Machine-learning estimates, not calculations

## zinc-blende ZnSe, carbon–vacancy pair moving on the selenium sublattice, q = 0
ML-estimated HSE06 hybrid DFT results
migration barrier: 1.98 eV

## cuprite Cu2O, interstitial tin diffusion, q = +4
ML-estimated r2SCAN meta-GGA results
migration barrier: 1.06 eV

## tetragonal ZrO2, interstitial gallium diffusion, q = +3
estimated HSE06 hybrid DFT results
migration barrier: 1.98 eV

## bixbyite Y2O3, copper–vacancy pair moving on the yttrium sublattice, q = -5
ML-estimated HSE06 hybrid DFT results
migration barrier: 2.16 eV